Surrogate-model predictions for known or invented materials.

According to ML-DFT-r2SCAN, tetragonal Mg₂CaLa₃ in #123 has a ΔH_f of -0.1 eV atom⁻¹.

At the ML-r²SCAN+rVV10 level, orthorhombic ordered Na₀.₇₅Li₀.₂₅Br in #65 shows an effective mass of a hole (m*_h) of 2.2 mₑ.

At the ML-r²SCAN with hybrid band edges level, an a-Ta₀.₈Si₀.₂O₂.₄/4H-SiC stack (remark: a learned potential made the glass; this method failed a lab check) shows a band offset CBM(insulator) − CBM(semiconductor) of 0.5 eV.

At the ML-r²SCAN+rVV10 level, a-La₀.₆₈Al₀.₃₂O₁.₅ (remark: a learned potential made the glass) shows a density ρ of 5.5 g/cm^3.

At the ML-DFT-r2SCAN level, a neutral carbon vacancy defect (v_{C}) in monoclinic Nb₃In₅C₄ in #4 (under carbon-rich conditions) shows an E_f of 1.9 eV.

At the ML-DFT-r2SCAN level, monoclinic Bi₂Re₆Ti₃O₂₄ in #11 shows a predicted band gap of 0.0 eV.

According to ML-r²SCAN with hybrid band edges, amorphous Ge0.9Sc0.1O1.95 on 4H-SiC (remark: a learned potential made the glass; this method failed a lab check) has a band offset CBM(insulator) − CBM(semiconductor) of 0.1 eV.

At the ML-DFT-r2SCAN level, orthorhombic Ir₂DyB₂ in #70 shows a rigidity modulus of 50 GPa.